## a-Ge0.9Sc0.1O1.95 on top of 4H-SiC
ML-r2SCAN with hybrid band edges results
remark: a learned potential made the glass; this method failed a lab check
CBO (barrier for electrons): 0.09 eV

## LiPr2CuSe4 (Cmcm)
ML-r2SCAN+rVV10 results
elastic shear modulus: 25.8 GPa

## K2CeSb2Te6 (C2/c)
ML-DFT-HSE06 results
estimated bandgap: 1.03 eV

## FeNi8(001) surface (I4/mmm)
ML-DFT-r2SCAN results
E_surf: 2.59 J/m2

## Pr2ThO5 (Pnma)
ML-r2SCAN+rVV10 results
formation energy per atom: -3.83 eV atom⁻¹

## YNiBi(110) contacted by β-W(100)
ML-r2SCAN+rVV10 with HSE06 band edges results
remark: this method failed a lab check
electron injection barrier: 0.18 eV

## Cd0.8125Mg0.1875S0.75Se0.25/ZnS on GaAs0.625Sb0.375(001)
ML-HSE06 with spin–orbit coupling results
remark: this method failed a lab check
ΔEc (ZnS relative to Cd0.8125Mg0.1875S0.75Se0.25): 0.56 eV

## melt-quenched amorphous Se0.76Ga0.13As0.11
ML-r2SCAN with HSE06's shift results
remark: a learned potential made the glass; this method failed a lab check
estimated band gap energy by the Tauc method: 1.39 eV

## Cu2CdSn3S8 (R-3m), (10-14) surface, from the bulk band edges
ML-DFT-HSE06 results
E_vac − E_VBM: 6.20 eV

## RuAl(100) grown on CdCl2(0001)
ML-r2SCAN+rVV10 results
remark: this method failed a lab check
ideal work of separation: 0.95 J/m2

## melt-quenched amorphous Y0.61Si0.17Zr0.15Li0.07O1.59
ML-r2SCAN+rVV10 results
remark: a learned potential made the glass
formation energy per atom: -3.62 eV atom⁻¹

## Sc2BrClO2 (Pmmn)
ML-r2SCAN+rVV10 results
hole eff. mass: 1.43 m₀

## YAgZn17 (R3m), (10-14) surface
ML-DFT-r2SCAN results
work function Φ: 4.17 eV

## BaLa2ZnO5 (I4/mcm)
ML-r2SCAN+rVV10 results
hole eff. mass: 1.56 m₀

## Co6GaGe (P4/mmm)
ML-DFT-r2SCAN results
estimated bandgap: 0.00 eV

## Rb2Li2Sm4Nb2O13 (C2/c)
ML-DFT-r2SCAN results
effective mass of electrons: 5.9 m₀

## K2TlAsCl6 (R3)
ML-r2SCAN+rVV10 results
hole eff. mass: 0.40 m₀

## In0.8125Ga0.1875As/In0.1875Al0.8125As0.4375Sb0.5625 on InAs(001)
ML-HSE06 with spin–orbit coupling results
remark: this method failed a lab check
ΔEv (In0.8125Ga0.1875As relative to In0.1875Al0.8125As0.4375Sb0.5625): -0.02 eV

## YMo2(PO4)3 (C2)
ML-r2SCAN+U and HSE06 results
static dielectric constant: 9.6

## amorphous Ge18Si14Se57S11
ML-DFT-HSE06 results
remark: a learned potential made the glass
estimated gap without tail states: 2.52 eV

## C4H6N8O4 (Fdd2)
ML-r2SCAN+rVV10 results
formation energy per atom: -0.13 eV atom⁻¹

## Zr2V2C3 (C2/m), neutral Zr vacancy, Zr-rich
ML-DFT-r2SCAN results
ΔEf: 6.23 eV

## CaSnSe2 (Pm)
ML-r2SCAN+rVV10, quasi-harmonic to first order results
r²SCAN orientation-averaged coefficient of linear thermal expansion at room temperature: 13.4 ppm/°C

## InGaSb2(100) [zincblende (110)] on an InGaO3(0001) substrate
ML-r2SCAN+rVV10 with HSE06 band edges results
ΔEv (InGaSb2 relative to InGaO3): 3.45 eV